Estimates, from a fitted model

# ML-estimated high-frequency dielectric constant; ML-estimated Debye temperature θ_D [K]; ML-estimated melting point [K]
Zn$_2$Mg$_2$Fe$_{12}$Se$_{22}$ [R-3m] is 12.6 256 1200
Ca$_2$GaSiAs is 11.8 344 1400
Lu$_2$FeO$_4$ is 4.01 368 2200
Li0.75Ag0.25MnO4 [P21/c] is 5.9 319 650
Gd$_2$CaO$_4$ [I4/mmm] is 4.17 391 2400
CrAgHg$_2$Te$_4$ [I-42m] is 12.8 130 860
Zn$_7$SeO$_{12}$ is 3.42 403 1400
CaZn$_3$Ti$_4$O$_{12}$ is 5.4 613 1800
RbCo(CrO4)2 is 4.16 296 1000
RbFe(TeSe$_4$)$_2$ is 9.0 163 730
CaDy2Er2O7 is 3.87 409 2400
NiTe$_3$P is 14.1 164 910
Sb$_8$Mn$_9$Te$_{21}$ is 19.8 157 980
NiSc2S4 [Fd-3m] is 7.4 364 1700
WAs$_2$O$_7$ is 4.05 312 970
Li$_2$PbBr$_4$ is 4.09 152 670
SrScCd$_2$P$_3$ is 10.7 302 1500
Bi$_{0.24}$Lu$_{0.76}$VS$_4$ is 7.8 236 1400
Tm2ZnO4 [I4/mmm] is 3.71 393 2100
Ca$_2$La$_2$Tl$_2$P$_2$O$_5$ is 6.3 261 1500
Mg6Ge4Si is 14.8 400 1100
Ca$_6$O$_{13}$ is 3.00 552 1600
Ni(BrO$_3$)$_2$ [P2$_1$] is 3.45 287 670
BaAl$_2$B$_{1.6}$C$_{0.4}$O$_7$ is 2.51 438 1600
SbCrF$_6$ is 2.64 290 810
Ba2AsSe5Fe is 7.3 189 1200
Cs$_2$Se is 3.83 114 920
Hf3C2O10 is 3.70 463 1900
LiAlS2 is 4.00 420 1500
Ba8Cu7O21 is 4.94 298 1500
HgO$_{0.8}$S$_{0.2}$ [F-43m] is 6.2 142 940
Sr2Mg2Co12O22 is 5.7 469 1700